ML-r²SCAN predicts that a PdTa electrode on a-Al2O3, with 4.5 interfacial O atoms per nm² (remark: a learned potential made the glass; this method failed a lab check) has a Φ_m,eff of 4.61 eV.
ML-r²SCAN predicts that Ir3Y on amorphous ZrO2 (remark: a learned potential made the glass; this method failed a lab check) has a Φ_m,eff of 4.04 eV.
ML-r²SCAN gives a crystalline IrTc electrode on a-ZrO2 (remark: a learned potential made the glass; this method failed a lab check) a Φ_m,eff of 4.57 eV.
ML-r²SCAN gives a Fe3Si electrode on a-HfSiO4 (remark: a learned potential made the glass; this method failed a lab check) a Φ_m,eff of 4.45 eV.